The numbers that follow are not calculations or measurements: all are machine-learned estimates of what the specified method would give. Some random noise has been added.

What does estimated r2SCAN give for the work of separation (relaxed separated slabs minus the joined interface, per unit area, with the impurity on its preferred side) of Bi(0001) on W-ended tungsten carbide-type WC(0001) with 0.86 ML of C trapped beneath the film (remark: not checked against measurements)? 1.1 J/m2.
What does estimated HSE06 give for the trapping energy (energy released when the neutral cluster binds one more neutral interstitial) of the defect in silicon made by adding a single Pt interstitial to the vacancy-centred Sb2V cluster? 3.40 eV.
System: a complex of an interstitial Zr atom and a single Bi atom replacing In at nearest-neighbour separation in InP (F-43m); functional: estimated HSE06; neutral binding energy (referenced to the two isolated neutral defects, positive if pairing is favoured): 0.85 eV.
Result for one Pd atom in place of a host Ce atom adjacent to the Pd_Ce substitutional defect in fluorite CeO2, estimated HSE06 level, binding energy (energy released when two neutral defects form a neutral pair): 0.19 eV.
The entry for a complex of the S_Si substitutional defect and a single Zr atom replacing Si at nearest-neighbour separation in silicon records the estimated HSE06 binding energy (cost of moving the two defects far apart, all species neutral) as 1.5 eV.
With the estimated r2SCAN functional, the segregation energy per atom (most stable interface position minus a position inside the semiconductor) for substitutional B on the Ge site at the boundary between Ge(001) and a film of Ni2P (remark: an idealized interface) works out to -0.5 eV.
Estimated HSE06 vacancy-dopant cluster binding energy (amount by which the neutral cluster lies below all its isolated neutral parts) for a dopant-vacancy complex of composition MgBi3V in Ge (Fd-3m): 5.9 eV.
Going by estimated HSE06, the pair binding strength (energy by which the neutral pair lies below its separate neutral constituents) for the S_O substitutional defect and a single Mn atom replacing Ge in adjacent positions in the GeO2 (P42/mnm) lattice should be 1.1 eV.
The estimated r2SCAN segregation energy (dopant energy at the best interface site minus that inside the semiconductor) for one Ta atom in an interstitial position at the interface of PtGe on Si(001) (remark: an idealized interface) is about -1.7 eV.
The estimated HSE06 value of the pair binding energy (energy of the isolated neutral defects minus that of the neutral pair) for a pair of adjacent defects in monoclinic HfO2 comprising Br substituting for O and a single Ta interstitial is -0.2 eV.
Going by estimated HSE06, the neutral-pair binding energy for the Ta_i defect and the Ba-on-Si substitution side by side in silicon should be 2.4 eV.
Going by estimated r2SCAN+rVV10, the relaxed separation energy per unit area for the W(110)/HfO2(-111) (baddeleyite structure) interface with P at a dose of 6.9e14 cm^-2 (remark: this method failed a lab check: a work of adhesion's change between two substrates) should be about 1.0 J/m2.
